Properties predicted by machine learning for possibly hypothetical materials:

According to an ML model of a dielectric-dependent hybrid with spin–orbit coupling, the SrZrO3/PbTiO3 interface on a (001) YLuO3 substrate (remark: this method failed a lab check) has an electron barrier from SrZrO3 into PbTiO3 of -2.02 eV.
According to ML-r²SCAN, Y6Zn4Cd4Pd15Pt [Im-3m, No. 229] has a ΔE_f of -0.75 eV atom⁻¹.
At the ML-r²SCAN level, HoNbO4 [I4_1/amd, No. 141] (remark: without LO-TO splitting) shows a highest optical phonon frequency at Γ of 887 cm⁻¹.
According to ML-r²SCAN, the (110) surface of CaLaMgAl [F-43m] has a γ_surf of 0.83 J/m².
According to ML-r²SCAN, SiO2/HfO2 (amorphous, oxide dipole layer with Sc/La = 75/25) (remark: a learned potential made the glass; this method failed a lab check; the HfO2 is largely crystalline) has a ΔVt of -0.282 V.
At the ML-r²SCAN level, Pu(100) surface [C2/m, No. 12] shows a work function φ of 3.03 eV.
At the ML-r2SCAN with hybrid band edges level, amorphous Lu0.7Y0.3S1.5 on GaN (remark: a learned potential made the glass; this method failed a lab check) shows an electron barrier from GaN into Lu0.7Y0.3S1.5 of 0.96 eV.
At the ML-r²SCAN level, ScNb2N2 [P-3m1, No. 164] shows an estimated bandgap of 0.00 eV.